Learned estimates of DFT results for materials that may not exist.

With an ML model of the study of adsorption in HSE06+D4 (starting from r²SCAN+rVV10's structures), we obtain for a (11-21)-oriented surface of Ta₅Ge in P-3, #147 a ΔE_Cl* (HSE06+D4) of -2.74 eV.
With an ML model of the study of adsorption in HSE06+D4 (starting from r²SCAN+rVV10's structures), we obtain for a (110)-oriented surface of Al₅Sb₃Te₃ in Pmm2, #25 a ΔE_S* (HSE06+D4) of -1.09 eV.
With an ML model of the study of adsorption in HSE06+D4 (starting from r²SCAN's structures), we obtain for a (110)-oriented surface of Lu₃Pd₂ in I4/mmm, #139 a HSE06-D4 adsorption energy of CO of -2.39 eV.
With ML-RPBE, we obtain for a (001)-oriented surface of SrIr₂Se₄ in P2/m, #10 a *CO adsorption energy ΔE from RPBE of -0.56 eV.
Calculations on a (111)-oriented surface of Lu₃ScO₆ in Ia-3, #206 with ML-RPBE yield a ΔE_H (RPBE) of 0.48 eV.
Calculations on a (010)-oriented surface of NiPtRh₄W₂ in Cmmm, #65 with ML-r2SCAN yield a F adsorption energy (r2SCAN) of -0.44 eV.
Calculations on the (100) surface of Mo2B in I4/mcm with ML-r2SCAN yield a H adsorption energy (r2SCAN) of -1.03 eV.
With ML-r2SCAN, we obtain for a (210)-oriented surface of ZrSn in Pnma, #62 a F adsorption energy (r2SCAN) of -1.80 eV.